At the ML-r2SCAN+rVV10 shifted to the HSE06 gap level, Rb3Sr2NpS6 (C2/m) shows an efficiency of an ideal solar cell 0.5 μm thick by direct absorption of 14.7 %.
At the ML-r2SCAN shifted to the HSE06 gap level, CoCuSi4O10 (P4/ncc) shows an efficiency of an ideal solar cell 0.5 μm thick by direct absorption of 0.0 %.
According to ML-r2SCAN shifted to the HSE06 gap + SOC, RbNa2Bi2Cl9 (P321) has an efficiency of an ideal solar cell 0.5 μm thick by direct absorption of 2.0 %.
At the ML-r2SCAN shifted to the HSE06 gap level, LaNdO3 (P21/m) shows an efficiency of an ideal solar cell 0.5 μm thick by direct absorption of 0.1 %.
At the ML-r2SCAN+rVV10 shifted to the HSE06 gap level, C12H21SO4 (P1) shows an efficiency of an ideal solar cell 0.5 μm thick by direct absorption of 0.1 %.
According to ML-r2SCAN+rVV10 shifted to the HSE06 gap, Ra2SrPbSe4 (P1) has an efficiency of an ideal solar cell 0.5 μm thick by direct absorption of 7.0 %.
At the ML-r2SCAN shifted to the HSE06 gap level, TlIn(SBr4)2 (R-3) shows an efficiency of an ideal solar cell 0.5 μm thick by direct absorption of 2.2 %.
According to ML-r2SCAN+U+rVV10 shifted to the HSE06 gap, MgSnH4 (C2/m) has an efficiency of an ideal solar cell 0.5 μm thick by direct absorption of 3.5 %.
At the ML-r2SCAN shifted to the HSE06 gap level, PaC2BrO6 (C2/c) shows an efficiency of an ideal solar cell 0.5 μm thick by direct absorption of 1.2 %.
At the ML-r2SCAN shifted to the HSE06 gap level, Ba4FeWIO12 (R3m) shows an efficiency of an ideal solar cell 0.5 μm thick by direct absorption of 1.7 %.
At the ML-r2SCAN+U shifted to the HSE06 gap level, Fr3Ni2CuF9 (P-3m1) shows an efficiency of an ideal solar cell 0.5 μm thick by direct absorption of 1.0 %.
According to ML-r2SCAN+U shifted to the HSE06 gap, CsCoPdF6 (P-1) has an efficiency of an ideal solar cell 0.5 μm thick by direct absorption of 10.2 %.
At the ML-r2SCAN shifted to the HSE06 gap + SOC level, ScNbGe2O8 (I-4m2) shows an efficiency of an ideal solar cell 0.5 μm thick by direct absorption of 0.0 %.
According to ML-r2SCAN shifted to the HSE06 gap, Sr6BrN5 (P63/mcm) has an efficiency of an ideal solar cell 0.5 μm thick by direct absorption of 24.3 %.
According to ML-r2SCAN+U+rVV10 shifted to the HSE06 gap, VI2F2 (P2/c) has an efficiency of an ideal solar cell 0.5 μm thick by direct absorption of 22.7 %.
According to ML-r2SCAN shifted to the HSE06 gap, Ba2AlPaO6 (Pm) has an efficiency of an ideal solar cell 0.5 μm thick by direct absorption of 0.0 %.
At the ML-r2SCAN+rVV10 shifted to the HSE06 gap level, PdSiSeS2 (C2/m) shows an efficiency of an ideal solar cell 0.5 μm thick by direct absorption of 10.0 %.
According to ML-r2SCAN shifted to the HSE06 gap, Cs5Ti4Ag5O13 (P-1) has an efficiency of an ideal solar cell 0.5 μm thick by direct absorption of 0.2 %.
According to ML-r2SCAN+rVV10 shifted to the HSE06 gap, Tl3NbSe2S2 (Fmm2) has an efficiency of an ideal solar cell 0.5 μm thick by direct absorption of 8.7 %.
At the ML-r2SCAN+U shifted to the HSE06 gap level, PbV2Te2O10 (P-1) shows an efficiency of an ideal solar cell 0.5 μm thick by direct absorption of 1.8 %.
At the ML-r2SCAN+U shifted to the HSE06 gap level, ScAlTeO6 (P-31c) shows an efficiency of an ideal solar cell 0.5 μm thick by direct absorption of 0.1 %.
According to ML-r2SCAN shifted to the HSE06 gap, Rb5Pr4Ge4O16F (I-4) has an efficiency of an ideal solar cell 0.5 μm thick by direct absorption of 0.0 %.
According to ML-r2SCAN shifted to the HSE06 gap, Er2Bi2MoWO12 (Pm) has an efficiency of an ideal solar cell 0.5 μm thick by direct absorption of 0.3 %.
According to ML-r2SCAN shifted to the HSE06 gap, BaSrLi4Si2O8 (Pm) has an efficiency of an ideal solar cell 0.5 μm thick by direct absorption of 0.0 %.
According to ML-r2SCAN shifted to the HSE06 gap, K4CeO4 (Ama2) has an efficiency of an ideal solar cell 0.5 μm thick by direct absorption of 0.3 %.
According to ML-r2SCAN shifted to the HSE06 gap, Ca5Na2F12 (C2/m) has an efficiency of an ideal solar cell 0.5 μm thick by direct absorption of 0.0 %.
According to ML-r2SCAN+rVV10 shifted to the HSE06 gap, LaGa6SnTe12 (C2) has an efficiency of an ideal solar cell 0.5 μm thick by direct absorption of 15.9 %.
According to ML-r2SCAN shifted to the HSE06 gap, CsRb3Au4 (R-3m) has an efficiency of an ideal solar cell 0.5 μm thick by direct absorption of 6.6 %.
At the ML-r2SCAN shifted to the HSE06 gap level, RbKHfO3 (C2/c) shows an efficiency of an ideal solar cell 0.5 μm thick by direct absorption of 0.0 %.
According to ML-r2SCAN+rVV10 shifted to the HSE06 gap, BaLaAgTe2S (Cmcm) has an efficiency of an ideal solar cell 0.5 μm thick by direct absorption of 12.5 %.
At the ML-r2SCAN shifted to the HSE06 gap level, ZnP2O6 (P21/c) shows an efficiency of an ideal solar cell 0.5 μm thick by direct absorption of 0.0 %.
At the ML-r2SCAN shifted to the HSE06 gap level, Tm2BiH6Pb6O14 (P21) shows an efficiency of an ideal solar cell 0.5 μm thick by direct absorption of 12.1 %.